Predictions of a model fitted to DFT for possibly hypothetical materials:

We ran ML-r2SCAN+rVV10 on SeAs [P-62m, No. 189] (300 K) and found that its upper cut-off frequency enclosing 90% of the integrated spectral thermal conductivity κ(ω) is 121 cm-1.
When Ni2PTe [P-6m2, No. 187] is calculated with ML-r2SCAN, the second-order elastic constant C44 is 37 GPa.
When Zr3AlGa2 [R-3m, No. 166] is calculated with ML-r2SCAN, the ρ is 6.4 g/cm3.
When Ba5Zn [P4/mmm, No. 123] is calculated with ML-r2SCAN, the ρ is 3.8 g/cm3.
We ran ML-r2SCAN+rVV10 shifted to the HSE06 gap on CsNaAgBr3 [P21/m, No. 11] and found that its optical birefringence at 589 nm is 0.03.
When La7CeTl7Ag3Te17 [F-43m, No. 216] (300 K) is calculated with ML-r2SCAN+rVV10, the median mean free path Λ of thermal energy carriers is 12 nm.
When CuPtTeO6 [P-31c, No. 163] is calculated with ML-HSE06, the high-frequency polarizability α_∞ is 15 Å³ per formula unit.
We ran ML-r2SCAN+rVV10 on La2Nd6Te3I8 [I4/mcm, No. 140] and found that its lowest free-carrier plasma energy is 0.7 eV.